Machine-learning estimates for materials that may not exist (not first-principles results):

Compound  Space group  System  Method  Remark  Result
(011) orthorhombic Y2PdCuAs2 surface  Pmmn, orthorhombic  -  ML-r²SCAN  -  workfunction 3.60 eV
InGa3As4  P-43m  Ga migration by the interstitial mechanism, charge: 3, path: the easiest  ML-r²SCAN on a learned potential's paths  -  diffusion barrier 0.99 eV
Si(001)/MoB interface, with segregated Er  -  -  ML-r²SCAN  -  interfacial energy per unit area (γ_int) 1.15 J/m²
Si(001)/LaPd5 interface  -  -  ML-r²SCAN  -  interfacial energy per unit area (γ_int) -1.13 J/m²
KSrBSe3  Pnma  (111) surface, from the bulk band edges  ML-r²SCAN  -  E_vac − E_VBM 4.95 eV
monolayer SnO on Pd(110)  -  -  ML-r²SCAN+rVV10  -  unrelaxed W_sep 2.58 J/m²
cubic Rb3TaS4  I-43m, cubic  neutral v_S, sulfur chemical potential at its upper limit  ML-r²SCAN  -  formation enthalpy 4.20 eV
Sr2W3O10  Cm  (010) surface, from the bulk band edges  ML-HSE06  -  E_vac − E_VBM 4.65 eV
orthorhombic CaYCuSe2S  Cmcm, orthorhombic  -  ML-DD-RSH-CAM with spin-orbit coupling  -  estimated bandgap energy 2.31 eV
hexagonal Zn6In5Sb  P-6m2, hexagonal  -  ML-r²SCAN  -  compression modulus 56 GPa
monoclinic La2CdB10O19  C2, monoclinic  v_La, at the allowed chemical potentials that minimize its formation energy  ML-r²SCAN with HSE06 band edges  further charges may be stable  formation energy with the Fermi level at midgap 1.91 eV
KNaLaNbO5  P4/nmm  Al on La's site  ML-HSE06  further charges may be stable  (−/0) level relative to the valence band maximum 4.56 eV
NbBaAlOx glass (Nb:Ba:Al = 59:32:9)  -  -  ML-r²SCAN with HSE06's shift  a learned potential made the glass; this method failed a lab check  estimated Tauc gap 4.61 eV
(110) tetragonal V2Ni surface  I4/mmm, tetragonal  -  ML-r²SCAN  -  workfunction 4.59 eV
Au(100) [Fm-3m] on SrV2O6(001) [Pnma]  -  -  ML-r²SCAN+rVV10  this method failed a lab check  interfacial work of separation 0.57 J/m²
(101) tetragonal ZrBe4 surface  I4/mmm, tetragonal  -  ML-r²SCAN  -  surface energy 2.56 J/m²
GeSiS4  I-4  Se on S's site  an ML model of the study of a defect (r²SCAN, against HSE06's band edges)  further charges may be stable  ΔEf of the defect at midgap under optimal growth conditions for its formation 0.14 eV
(113) orthorhombic TiNbO3N surface  Amm2, orthorhombic  from the bulk band edges  ML-HSE06  -  E_vac − E_VBM 7.35 eV
TiSi(210) [Pnma] on a BN(0001) [P6_3/mmc] substrate  -  -  ML-r²SCAN+rVV10 with HSE06 band edges  this method failed a lab check  electron Schottky barrier 2.79 eV
hexagonal Sc2RhAs2  P6_3/mmc, hexagonal  -  ML-r²SCAN  -  modulus of rigidity 38.2 GPa
(100) tetragonal YAl4V3Fe4 surface  I-4m2, tetragonal  -  ML-r²SCAN  -  workfunction 4.11 eV
triclinic C20H19NO4S  P1, triclinic  -  ML-r²SCAN+rVV10  -  estimated bandgap energy 3.16 eV
tetragonal RaLa2Mn2O7  I4/mmm, tetragonal  -  ML-HSE06  -  estimated bandgap energy 0.00 eV
hexagonal CaIn3Ag4Pb4  P-62m, hexagonal  -  ML-r²SCAN  -  modulus of rigidity 12.1 GPa